Task: estimate the ML-r2SCAN+rVV10 result for amorphous Si72Ca25Co3 oxynitride with 45% N (remark: a learned potential made the glass).
Answer: Young's modulus 120 GPa

Q: What does ML-r2SCAN+rVV10 give for amorphous phosphorus silicon oxide (P₀.₅₂Si₀.₄₈O₂.₂₆) (remark: a learned potential made the glass)?
A: The Young's modulus is 57 GPa.

Task: estimate the ML-r2SCAN+rVV10 result for amorphous Co49Al41La10 oxide (remark: a learned potential made the glass).
Answer: Young's modulus 116 GPa

Task: estimate the ML-r2SCAN result for amorphous Fe-B-Mo (14 at.% B and 8 at.% Mo, balance Fe) (remark: a learned potential made the glass; the modulus is about 15% above a fully relaxed glass's).
Answer: Young's modulus 161 GPa

Q: What does ML-r2SCAN+rVV10 give for amorphous P91Ta9 oxide (remark: a learned potential made the glass)?
A: The Young's modulus is 60 GPa.

Task: estimate the ML-r2SCAN+rVV10 result for amorphous Nb67Ti33 oxide (remark: a learned potential made the glass).
Answer: Young's modulus 81 GPa

Task: estimate the ML-r2SCAN+rVV10 result for amorphous aluminum silicon tin oxide (Al₀.₆₉Si₀.₁₆Sn₀.₁₅O₁.₆₅₅) (remark: a learned potential made the glass).
Answer: Young's modulus 140 GPa

Q: What does ML-r2SCAN give for amorphous Al₇Mg₃ (remark: a learned potential made the glass; the modulus is about 15% above a fully relaxed glass's)?
A: The Young's modulus is 67 GPa.

Task: estimate the ML-r2SCAN result for amorphous Sc90Si10 (remark: a learned potential made the glass; the modulus is about 15% above a fully relaxed glass's).
Answer: Young's modulus 58 GPa

Q: What does ML-r2SCAN give for amorphous Fe84B5Nb11 (remark: a learned potential made the glass; the modulus is about 15% above a fully relaxed glass's)?
A: The Young's modulus is 144 GPa.

Q: What does ML-r2SCAN+rVV10 give for amorphous Ir52Ge32Nb16 oxide (remark: a learned potential made the glass)?
A: The Young's modulus is 69 GPa.

Task: estimate the ML-r2SCAN+rVV10 result for amorphous tin magnesium gallium oxide (Sn₀.₆Mg₀.₃₃Ga₀.₀₇O₁.₆₃₅) (remark: a learned potential made the glass).
Answer: Young's modulus 130 GPa

Q: What does ML-r2SCAN+rVV10 give for amorphous Se-Ge-Sb (11 at.% Ge and 6 at.% Sb, balance Se) (remark: a learned potential made the glass)?
A: The Young's modulus is 13 GPa.

Q: What does ML-r2SCAN give for amorphous P-Zr-Si (17 at.% Zr and 9 at.% Si, balance P) (remark: a learned potential made the glass; the modulus is about 15% above a fully relaxed glass's)?
A: The Young's modulus is 73 GPa.

Task: estimate the ML-r2SCAN result for amorphous Zr-Au-Y-Cu (22 at.% Au, 11 at.% Y and 4 at.% Cu, balance Zr) (remark: a learned potential made the glass; the modulus is about 15% above a fully relaxed glass's).
Answer: Young's modulus 66 GPa

Q: What does ML-r2SCAN+rVV10 give for amorphous Sb18Se50Te32 (remark: a learned potential made the glass)?
A: The Young's modulus is 19 GPa.

Task: estimate the ML-r2SCAN+rVV10 result for amorphous Sn35Ge21S36P8 (remark: a learned potential made the glass).
Answer: Young's modulus 37 GPa

Q: What does ML-r2SCAN give for amorphous Zr45Nb37P18 (remark: a learned potential made the glass; the modulus is about 15% above a fully relaxed glass's)?
A: The Young's modulus is 117 GPa.

Q: What does ML-r2SCAN+rVV10 give for amorphous Ge32Si27Se41 (remark: a learned potential made the glass)?
A: The Young's modulus is 41 GPa.

Task: estimate the ML-r2SCAN+rVV10 result for amorphous silicon strontium aluminum oxide (Si₀.₈₁Sr₀.₁₁Al₀.₀₈O₁.₈₅) (remark: a learned potential made the glass).
Answer: Young's modulus 66 GPa

Q: What does ML-r2SCAN+rVV10 give for amorphous Y-N (36 at.% N, balance Y, 2.130 g/cc) (remark: a learned potential made the glass)?
A: The Young's modulus is 79 GPa.

Q: What does ML-r2SCAN+rVV10 give for amorphous As61Ga24W15 oxide (remark: a learned potential made the glass)?
A: The Young's modulus is 44 GPa.

Q: What does ML-r2SCAN+rVV10 give for amorphous Zn68Ga21Si11 oxide (remark: a learned potential made the glass)?
A: The Young's modulus is 89 GPa.

Task: estimate the ML-r2SCAN+rVV10 result for amorphous hafnium barium lanthanum oxide (Hf₀.₅₃Ba₀.₄La₀.₀₇O₁.₅₆₅) (remark: a learned potential made the glass).
Answer: Young's modulus 73 GPa